# Surrogate-model predictions (not first-principles results)

Crystal & Space group & Method & max. phononic bandgap width [cm-1] \\
\hline
Ni2CoSO6 & R3 & ML-r2SCAN+U & 67 \\
orthorhombic ZrRa2P2O7 & Imma, no. 74 & ML-DFT-r2SCAN & 141 \\
rhombohedral InAl2SbO6 & R3, no. 146 & ML-r2SCAN+U & 19 \\
Y2MnNiO6 & R3 & ML-r2SCAN+U & 21 \\
orthorhombic GaK3Cs2O4 & Ibam, no. 72 & ML-DFT-r2SCAN & 61 \\
monoclinic BaNb2O11As2 & P2/m, no. 10 & ML-DFT-r2SCAN & 95 \\
Si2PIrAu5 & I4/mmm & ML-DFT-r2SCAN & 93 \\
orthorhombic MnLuCsSe3 & Cmcm, no. 63 & ML-r2SCAN+rVV10 & 16 \\
orthorhombic SrLiK2Cl5 & Cmc2_1, no. 36 & ML-r2SCAN+rVV10 & 67 \\
orthorhombic InCdAgSe3 & C222_1, no. 20 & ML-r2SCAN+rVV10 & 14 \\
orthorhombic NiSr3O4 & Pmmm, no. 47 & ML-DFT-r2SCAN & 6 \\
PbTa2O7 & C2/m & ML-DFT-r2SCAN & 26 \\
monoclinic Zr3Sc2O9 & C2/m, no. 12 & ML-DFT-r2SCAN & 6 \\
rhombohedral Ta17Y2 & R-3m, no. 166 & ML-DFT-r2SCAN & 0 \\
delafossite AlAuO2 & R-3m, no. 166 & ML-DFT-r2SCAN & 0 \\
trigonal InAgP2Se6 & P-31c, no. 163 & ML-r2SCAN+rVV10 & 126 \\